YIr2 in contact with Cd2SeTe(110)
functional: ML-r²SCAN with HSE06 band edges
remark: this method failed a lab check
φ_Bp: 1.4 eV

LaOs2 on diamond(001)
functional: ML-r²SCAN with HSE06 band edges
remark: this method failed a lab check
φ_Bp: 1.3 eV

V3Sb in contact with H-terminated diamond(111)
functional: ML-r²SCAN with HSE06 band edges
remark: this method failed a lab check
φ_Bp: 0.4 eV

ScZn in contact with silicon(110)
functional: ML-r²SCAN with HSE06 band edges
remark: this method failed a lab check
φ_Bp: 0.9 eV

ScPd3 in contact with zinc sulfide (001)
functional: ML-r²SCAN with HSE06 band edges
remark: this method failed a lab check
φ_Bp: 2.5 eV

ScAg4 on InP(001)
functional: ML-r²SCAN with HSE06 band edges
remark: this method failed a lab check
φ_Bp: 1.2 eV

NbCrN in contact with germanium(110)
functional: ML-r²SCAN with HSE06 band edges
remark: this method failed a lab check
φ_Bp: 0.1 eV

NbAu2 in contact with β-Ga2O3(-201)
functional: ML-r²SCAN with HSE06 band edges
remark: this method failed a lab check
φ_Bp: 4.2 eV

Ni4B3 in contact with silicon(001), with segregated Se
functional: ML-r²SCAN with HSE06 band edges
remark: this method failed a lab check
φ_Bp: 0.8 eV

ZrRuSi on O-terminated diamond(001)
functional: ML-r²SCAN with HSE06 band edges
remark: this method failed a lab check
φ_Bp: 1.9 eV

rhenium in contact with silicon(110)
functional: ML-r²SCAN with HSE06 band edges
remark: this method failed a lab check
φ_Bp: 0.6 eV

Pt2Ge on AlN(10-10)
functional: ML-r²SCAN with HSE06 band edges
remark: this method failed a lab check
φ_Bp: 2.7 eV

ErPt3 in contact with germanium(110)
functional: ML-r²SCAN with HSE06 band edges
remark: this method failed a lab check; 4f levels left out
φ_Bp: 0.0 eV

CoSn2 on GaN(10-10)
functional: ML-r²SCAN with HSE06 band edges
remark: this method failed a lab check
φ_Bp: 2.1 eV

platinum ditelluride in contact with SiGe(001)
functional: ML-r²SCAN with HSE06 band edges
remark: this method failed a lab check
φ_Bp: 0.3 eV

niobium nitride in contact with aluminum nitride (000-1)
functional: ML-r²SCAN with HSE06 band edges
remark: this method failed a lab check
φ_Bp: 3.1 eV